Values estimated by a neural network for known or invented materials (not calculations):

* Mg2TaN3 (C2/c), (111)-oriented surface, from the bulk band edges: ML-HSE ionisation energy 4.9 eV
* La2Se2O (C2/m), (111)-oriented surface, from the bulk band edges: ML-r²SCAN ionisation energy 5.2 eV
* Sr3OsO7 (C2), (111)-oriented surface, from the bulk band edges: ML-HSE ionisation energy 6.2 eV
* BaP2 (P2_1/c), (10-1)-oriented surface, from the bulk band edges: ML-r²SCAN+rVV10 ionisation energy 3.4 eV
* Dion–Jacobson RbCa2Ta3O10, (102)-oriented surface, from the bulk band edges: ML-HSE ionisation energy 7.1 eV
* BaMgAs2O7 (P-1), (001)-oriented surface, from the bulk band edges: ML-HSE ionisation energy 7.8 eV
* TiSi2N4 (P21/m), (001) surface, from the bulk band edges: ML-HSE ionisation energy 7.1 eV
* Si5O4Se6 (C222_1), (031)-oriented surface, from the bulk band edges: ML-HSE ionisation energy 6.9 eV
* TaIn4Te2HS4 (P-6m2), (11-22)-oriented surface, from the bulk band edges: ML-r²SCAN ionisation energy 5.1 eV
* CsIn9As8Te2 (I-4m2), (001)-oriented surface, from the bulk band edges: ML-r²SCAN ionisation energy 2.0 eV
* Y3In5S12 (P2_1/m), (001)-oriented surface, from the bulk band edges: ML-r²SCAN ionisation energy 6.7 eV
* Ti3ReO8 (P2/m), (100)-oriented surface, from the bulk band edges: ML-r²SCAN ionisation energy 6.0 eV
* NaRuF6 (R-3), (10-14) surface, from the bulk band edges: ML-HSE ionisation energy 10.3 eV
* Ca2Pt3O8 (C2/m), (100)-oriented surface, from the bulk band edges: ML-HSE ionisation energy 3.8 eV
* Cd3TeSe2 (Fdd2), (100)-oriented surface, from the bulk band edges: ML-r²SCAN+rVV10 ionisation energy 5.8 eV
* Cs2NaFe(CN)6 (P2_1/c), (10-1)-oriented surface, from the bulk band edges: ML-HSE ionisation energy 8.1 eV
* BaHg2H3Cl3O3 (P-1), (114)-oriented surface, from the bulk band edges: ML-HSE ionisation energy 7.4 eV
* La3FeGaS7 (P6_3), (10-10)-oriented surface, from the bulk band edges: ML-HSE ionisation energy 5.6 eV
* AcBi2O4Cl (P4/mmm), (110) surface, from the bulk band edges: ML-r²SCAN ionisation energy 5.6 eV
* W2Si3O12 (P321), (10-12)-oriented surface, from the bulk band edges: ML-HSE ionisation energy 9.9 eV
* SrLiP (Pnma), (210)-oriented surface, from the bulk band edges: ML-r²SCAN ionisation energy 3.7 eV
* Al6Fe4Sn5O25 (P-3m1), (10-13)-oriented surface, from the bulk band edges: ML-HSE ionisation energy 8.0 eV
* FeSc3O6 (Ibca), (111)-oriented surface, from the bulk band edges: ML-r²SCAN ionisation energy 6.3 eV
* BiOF (P2_1/c), (10-2)-oriented surface, from the bulk band edges: ML-HSE ionisation energy 6.4 eV